# A fitted model's guesses for known or invented materials

formula & theory & remark & dielectric constant κ (static) \\
\hline
a-Nb22.5Hf10.6O45.5N21.4 & ML-r2SCAN & a learned potential made the glass & 27.1 \\
a-Ga27.7Sn8Si2.3O62 & ML-r2SCAN & a learned potential made the glass & 11.7 \\
a-Ti33.2Zr7.3O16.7N42.9 & ML-r2SCAN & a learned potential made the glass & 35.3 \\
a-Si14.3Ge11Ti8O66.7 & ML-r2SCAN & a learned potential made the glass & 6.26 \\
a-Si25.5Zn13.1O55.8N5.5 & ML-r2SCAN & a learned potential made the glass & 6.45 \\
a-Si19.8La16.2O64 & ML-r2SCAN & a learned potential made the glass & 12.8 \\
a-Pb37.6Si8.3O54.1 & ML-r2SCAN & a learned potential made the glass & 17.9 \\
amorphous scandium-phosphorus-carbon-nitrogen (30 at.% Sc, 7 at.% P, 27 at.% C and 36 at.% N, 2.286 g/cc) & ML-r2SCAN & a learned potential made the glass & 15.9 \\
a-Al$_{0.44}$Zr$_{0.35}$K$_{0.21}$O$_{1.465}$ & ML-r2SCAN & a learned potential made the glass & 11.9 \\
a-Ge23Sn10.3O66.7 & ML-r2SCAN & a learned potential made the glass & 8.6 \\
a-In23.3Ga9.3Sn6.2O61.2 & ML-r2SCAN & a learned potential made the glass & 15.0 \\
a-La23.5Nb6.5Si6.1O63.8 & ML-r2SCAN & a learned potential made the glass & 21.2 \\
amorphous Si54Pd21Ge18B7 oxide & ML-r2SCAN & a learned potential made the glass & 5.39 \\
amorphous Mo93Pb7 oxide & ML-r2SCAN & a learned potential made the glass & 13.9 \\
amorphous antimony-selenium-sulfur (36 at.% Sb, 36 at.% Se and 28 at.% S) & ML-r2SCAN & a learned potential made the glass & 24.2 \\
a-Si29.2Y11.9O24.1N34.7 & ML-r2SCAN & a learned potential made the glass & 11.4 \\